ML-r²SCAN+rVV10 predicts that amorphous Ge₆P₁₇Te₃₄S₄₃ (at.%) (remark: a learned potential made the glass) has a Young's modulus of 16.8 GPa. ML-r²SCAN+rVV10 gives amorphous Si₀.₈₈Ta₀.₁₂O₀.₇₃N₀.₈₉ (remark: a learned potential made the glass) a Young's modulus of 163 GPa. ML-r2SCAN predicts that amorphous Mo64B21Hf15 (remark: a learned potential made the glass; the modulus is about 15% above a fully relaxed glass's) has a Young's modulus of 183 GPa. ML-r²SCAN+rVV10 predicts that amorphous Hf₃₈As₂₉Se₃₃ (at.%) (remark: a learned potential made the glass) has a Young's modulus of 67 GPa. ML-r²SCAN+rVV10 predicts that amorphous Zr₀.₈₇Y₀.₀₇Ga₀.₀₆O₀.₉₃N₀.₆₇ (remark: a learned potential made the glass) has a Young's modulus of 145 GPa. ML-r²SCAN+rVV10 predicts that amorphous Al98B2 oxynitride with 65% N (remark: a learned potential made the glass) has a Young's modulus of 212 GPa. ML-r²SCAN+rVV10 gives amorphous Al₄₇Ag₂₂S₃₁ (at.%) (remark: a learned potential made the glass) a Young's modulus of 74 GPa. ML-r²SCAN+rVV10 predicts that amorphous Ge₃₀Si₂₆Te₄₄ (at.%) (remark: a learned potential made the glass) has a Young's modulus of 33.5 GPa. ML-r²SCAN+rVV10 gives amorphous Nb₅₃C₄₇ (at.%, 2.513 g/cc) (remark: a learned potential made the glass) a Young's modulus of 255 GPa. ML-r²SCAN+rVV10 predicts that amorphous Te14Sb9Se77 (remark: a learned potential made the glass) has a Young's modulus of 14.9 GPa. ML-r²SCAN+rVV10 gives amorphous Al₂O₃–ZnO–Ga₂O₃–In₂O₃ (32 mol% Al₂O₃, 40 mol% ZnO, 15.2 mol% Ga₂O₃, 12.8 mol% In₂O₃) (remark: a learned potential made the glass) a Young's modulus of 115 GPa. ML-r²SCAN+rVV10 gives amorphous Ge₅₄C₉N₃₇ (at.%, 2.297 g/cc) (remark: a learned potential made the glass) a Young's modulus of 123 GPa.